Approximate values from a learned model for known or invented materials (not simulated directly).

ML-r2SCAN+rVV10 predicts that MgCd5P2Cl6 [P-3m1] has a formation energy from the elements of -1.16 eV/atom.
ML-r²SCAN gives Sc2PtZn3 [Fmmm] a formation energy from the elements of -0.66 eV/atom.
ML-r²SCAN gives CeN₄ [P4/mbm] a formation energy from the elements of -0.58 eV/atom.
ML-r2SCAN+rVV10 gives KCl₅ [Cm] a formation energy from the elements of -0.86 eV/atom.
ML-GGA-PBEsol predicts that K₄Sc₃Te₈Pb₉ [Immm] has a formation energy from the elements of -0.67 eV/atom.
ML-r2SCAN+rVV10 predicts that Al₂SbTe₅ [Cm] has a formation energy from the elements of -0.31 eV/atom.
ML-r2SCAN+rVV10 gives K₄HfC₂S₈ [P2/c] a formation energy from the elements of -1.02 eV/atom.
ML-GGA-PBEsol gives Y₄Hf₅Zr₂Rh₉C₁₆ [P6/mmm] a formation energy from the elements of -0.55 eV/atom.